{"formula": "L10 PdCo", "xc": "ML-r2SCAN meta-GGA", "interband ε2 at 5 eV": 5.31}
{"formula": "Hf5TiN5", "sg": "C2/m", "xc": "ML-r2SCAN meta-GGA", "interband ε2 at 5 eV": 4.83}
{"formula": "ZrNbAl", "sg": "Pmmm", "xc": "ML-r2SCAN meta-GGA", "interband ε2 at 5 eV": 8.26}
{"formula": "Sr2Zn2Ga5Ag6Au5", "sg": "P4/mmm", "xc": "ML-r2SCAN meta-GGA", "interband ε2 at 5 eV": 4.29}
{"formula": "ScGaAg2", "sg": "P4/mmm", "xc": "ML-r2SCAN meta-GGA", "interband ε2 at 5 eV": 7.45}
{"formula": "Sc4PtCo2Al", "sg": "R-3m", "xc": "ML-r2SCAN meta-GGA", "interband ε2 at 5 eV": 10.0}
{"formula": "CrCoB4", "sg": "P6/mmm", "xc": "ML-r2SCAN meta-GGA", "interband ε2 at 5 eV": 8.8}
{"formula": "Sr5Ti12Zn6PPt3", "sg": "Pm", "xc": "ML-r2SCAN meta-GGA", "interband ε2 at 5 eV": 6.24}
{"formula": "Y4Ho5N6", "sg": "P-3m1", "xc": "ML-r2SCAN meta-GGA", "interband ε2 at 5 eV": 5.23}
{"formula": "Y3ZnAl2", "sg": "P-3m1", "xc": "ML-r2SCAN meta-GGA", "interband ε2 at 5 eV": 4.62}
{"formula": "Zr4Zn3", "sg": "P6/mmm", "xc": "ML-r2SCAN meta-GGA", "interband ε2 at 5 eV": 7.73}
{"formula": "Bi21Sb7Te4Pd33", "sg": "Pm", "xc": "ML-r2SCAN+rVV10", "interband ε2 at 5 eV": 6.78}
{"formula": "LaV3CrGa5Ru6", "sg": "P-4m2", "xc": "ML-r2SCAN meta-GGA", "interband ε2 at 5 eV": 9.6}
{"formula": "Y4Mg3Rh2", "sg": "P2/m", "xc": "ML-r2SCAN meta-GGA", "interband ε2 at 5 eV": 5.23}
{"formula": "Zn2Rh12P7", "sg": "P-6", "xc": "ML-r2SCAN meta-GGA", "interband ε2 at 5 eV": 9.5}
{"formula": "Sr2Zn3AuAs4", "sg": "P-4m2", "xc": "ML-r2SCAN meta-GGA", "interband ε2 at 5 eV": 8.49}
{"formula": "In4Mg", "sg": "Fdd2", "xc": "ML-r2SCAN meta-GGA", "interband ε2 at 5 eV": 0.93}
{"formula": "Lu2NiZn3Ga4", "sg": "Pm", "xc": "ML-r2SCAN meta-GGA", "interband ε2 at 5 eV": 8.17}
{"formula": "Sc2ZnGe3", "sg": "Cm", "xc": "ML-r2SCAN meta-GGA", "interband ε2 at 5 eV": 10.0}
{"formula": "Hf4Pt2N", "sg": "Fd-3m", "xc": "ML-r2SCAN meta-GGA", "interband ε2 at 5 eV": 10.5}
{"formula": "RaNi2Zn", "sg": "Pmma", "xc": "ML-r2SCAN meta-GGA", "interband ε2 at 5 eV": 3.92}
{"formula": "Nb2AuAl", "sg": "Pmma", "xc": "ML-r2SCAN meta-GGA", "interband ε2 at 5 eV": 10.1}
{"formula": "ScMgZr", "sg": "P-62m", "xc": "ML-r2SCAN meta-GGA", "interband ε2 at 5 eV": 4.93}
{"formula": "MgInSnS4", "sg": "Imma", "xc": "ML-r2SCAN meta-GGA", "interband ε2 at 5 eV": 7.27}
{"formula": "Ra5BiSe4", "sg": "C2/m", "xc": "ML-r2SCAN+rVV10", "interband ε2 at 5 eV": 5.61}
{"formula": "Sr2Al3ZnHg3Ge4Au4", "sg": "I4/mmm", "xc": "ML-r2SCAN meta-GGA", "interband ε2 at 5 eV": 5.08}
{"formula": "PdTe2S4", "sg": "Cmmm", "xc": "ML-r2SCAN+rVV10", "interband ε2 at 5 eV": 3.71}
{"formula": "Sr2MgPd4Sn3", "sg": "P-4m2", "xc": "ML-r2SCAN meta-GGA", "interband ε2 at 5 eV": 5.03}
{"formula": "NbVRh6", "sg": "P4_2/mcm", "xc": "ML-r2SCAN meta-GGA", "interband ε2 at 5 eV": 7.29}
{"formula": "Sc5Ti24C6N17", "sg": "Cmmm", "xc": "ML-r2SCAN meta-GGA", "interband ε2 at 5 eV": 8.25}
{"formula": "Pd2Pt6Zn", "sg": "P4_2/mnm", "xc": "ML-r2SCAN meta-GGA", "interband ε2 at 5 eV": 4.81}
{"formula": "Ag4Si", "sg": "Fdd2", "xc": "ML-r2SCAN meta-GGA", "interband ε2 at 5 eV": 4.49}